ML estimates for materials that may not exist (not simulated directly).

With ML-r²SCAN+rVV10, quasi-harmonic to first order, we obtain for Y4MgNb12 (space group Im-3m) a mean linear thermal expansion at 300 K by r2SCAN of 8 10⁻⁶/K.

Calculations on amorphous Al0.6Zr0.4S1.7 on 4H-SiC with ML-r²SCAN with hybrid band edges (remark: a learned potential made the glass; this method failed a lab check) yield an electron barrier of 0.4 eV.

Calculations on the interface of AlSb with GaAsSb (Sb fraction 0.75), coherently strained to (001)-oriented GaSb with ML-HSE06+SOC (remark: this method failed a lab check) yield a hole barrier from the first layer into the second of -0.4 eV.

Calculations on the (102) surface of ErCuAs2 (space group P4/nmm) with ML-RPBE yield an adsorption energy of H by RPBE of -0.2 eV.

Calculations on Ac3Mg3Zn3Cu4Ge4 (space group Pm) with ML-r2SCAN yield an estimated band gap of 0.0 eV.

Calculations on Cmcm CaTi2O4(001) on Pnma GeSe(001) with ML-r²SCAN+rVV10 (remark: this method failed a lab check) yield a work of separation of 1.2 J/m².

Calculations on Al in dilute solid solution in fcc Rh with ML-r2SCAN yield a heat of solution from its element of -2.0 eV.

Calculations on amorphous zinc-silicon-arsenic (25 at.% Zn, 35 at.% Si and 40 at.% As) with ML-r²SCAN+rVV10 (remark: a learned potential made the glass) yield a formation energy of -0.1 eV/atom.

With an ML model of the study of a defect (r²SCAN, against HSE06's band edges), we obtain for interstitial Ni in BaCaZn2As3 (space group C2/m) (remark: further charges may be stable) a defect's formation energy in mid-gap, under the growth that favours it of 1.4 eV.

With ML-r2SCAN, we obtain for RuPO$_{2}$F$_{2}$ (space group P2$_{1}$, No. 4) a hole mass of 6 m_e.

With ML-r2SCAN, we obtain for Ni$_{5}$Mo$_{4}$Ca (space group P4/mmm, No. 123) a bulk modulus of 166 GPa.

Calculations on La0.5Bi0.5ScO3/CaSn0.5Ge0.5O3 on CaTiO3(001) with an ML model of a dielectric-dependent hybrid+SOC (remark: this method failed a lab check) yield an electron barrier from the first layer into the second of -0.4 eV.

With ML-r2SCAN, we obtain for Li$_{7}$Pr$_{4}$Ge$_{6}$ (space group C2/m, No. 12) a shear modulus of 44 GPa.

With an ML model of a dielectric-dependent hybrid+SOC, we obtain for Sr0.5Pb0.5ZrO3/K0.5Na0.5Ta0.25Nb0.75O3 on Sr0.5Pb0.5HfO3(001) (remark: this method failed a lab check) an electron barrier from the first layer into the second of -2.0 eV.

Calculations on CrPSe2S2 (space group P-1) with ML-HSE06 yield an estimated band gap of 1.9 eV.

Calculations on a crystalline HfSrN$_{2}$/a-HfO$_{2}$ gate stack with ML-r2SCAN (remark: a learned potential made the glass) yield a unrelaxed work of separation of 2.5 J/m².